# Properties predicted by machine learning for materials that may not exist (not first-principles results)

Calculations on Ni₂Mn₃Si (Fd-3m) with ML-r2SCAN yield a rigidity modulus of 84 GPa.
Calculations on PbSn0.5Ti0.5O3/AgBiO3 on SrHf0.25Ti0.75O3(001) with an ML model of a dielectric-dependent hybrid with spin–orbit coupling (remark: this method failed a lab check) yield a valence-band offset (first layer minus the second layer) of 0.0 eV.
With ML-HSE06, we obtain for the (10-2) Ti₂Cs₆O₇ surface (P2₁/c) (from the bulk band edges) an E_vac − E_VBM of 4.0 eV.
With ML-r2SCAN, quasi-harmonic to first order, we obtain for MnSc₂Sb (Cmcm) an average linear CTE at 300 K (r2SCAN) of 13 10⁻⁶/K.
Calculations on amorphous As₂₂P₈Se₇₀ with ML-r2SCAN+rVV10 (remark: a learned potential made the glass) yield a formation energy of 0.0 eV per atom.
Calculations on the (110) Ru₂Fe₃O₇ surface (Ccce) with ML-r2SCAN yield an electron work function of 4.8 eV.
With ML-r2SCAN+U, we obtain for Rh₂CoCrNb₄O₁₆ (P6₃/mmc) a compression modulus of 231 GPa.
With ML-r2SCAN, we obtain for a-SiO₂/a-HfO₂ (oxide layer: 75% Dy + 25% Sm) (remark: a learned potential made the glass; this method failed a lab check; the HfO2 is largely crystalline) a shift in threshold voltage of -0.41 V.
With ML-r2SCAN, we obtain for a-SiO₂/a-HfO₂ (oxide layer: 75% Zr + 25% Sc) (remark: a learned potential made the glass; this method failed a lab check; the HfO2 is largely crystalline) a shift in threshold voltage of -0.09 V.
Calculations on In₃NiCa₄ (Pmm2) with ML-r2SCAN yield a plasma frequency of 3.5 eV.
Calculations on a Li_{Ca} center in Sr₄Ca₃Te₇ (Immm) (at the chemical potential limit most favorable to the defect) with ML-r2SCAN with HSE06 band edges (remark: further charges may be stable) yield an E_form (E_F at midgap) of 0.1 eV.
Calculations on the (10-12) surface of Zr6ReAu (P-3m1) with ML-r2SCAN yield an electron work function of 3.8 eV.
Calculations on the (001) RhNi₂ZnY₂La surface (Cmm2) with ML-r2SCAN yield an electron work function of 3.0 eV.
Calculations on amorphous Ta68Zr14Ti13Se5 oxide with ML-r2SCAN (remark: a learned potential made the glass) yield a static dielectric constant of 20.
With ML-r2SCANh, we obtain for Cr₄AlCoS₈ (F-43m) (remark: without LO-TO splitting) a highest phonon wavenumber at q = 0 (without LO–TO splitting) of 422 cm-1.
Calculations on the junction between AlSb₀.₅As₀.₅ and In₀.₁₂₅Al₀.₇₅Ga₀.₁₂₅As₀.₈₇₅P₀.₁₂₅, pseudomorphic on InP(001) with ML-HSE06 with spin–orbit coupling (remark: this method failed a lab check) yield a valence-band offset (first layer minus the second layer) of 0.3 eV.
Calculations on SrZnGaReNi (P2/m) with ML-r2SCAN+rVV10 yield a compression modulus of 84 GPa.
With ML-r2SCAN+rVV10, we obtain for SrTiO₂ (P3m1) a plasma frequency of 1.6 eV.
With ML-PBEsol, we obtain for Ga₆NiCa (P4/mmm) a ρ(300 K) of 13 uOhm cm.
With ML-r2SCAN, we obtain for amorphous Ir₁₀La₁₈Ni₇₂ (remark: a learned potential made the glass) a material density of 9.5 g/cm^3.
With an ML model of the study of adsorption in HSE06 (starting from r2SCAN+rVV10's structures), we obtain for the (0001) Ta₁₃TiC₇ surface (P3) an adsorption energy E_ads of CO calculated with the HSE06 hybrid functional of -3.0 eV.
Calculations on the (11-20) Co₂HfSc surface (R3m) with ML-r2SCAN yield an electron work function of 4.0 eV.
Calculations on ZnAg₂I₃Br (Cm) with ML-HSE06 yield a predicted band gap E_g of 2.9 eV.
With ML-r2SCANh, we obtain for Na3Mg4(N3)3F8 (C2/m) (remark: without LO-TO splitting) a highest phonon wavenumber at q = 0 (without LO–TO splitting) of 2321 cm-1.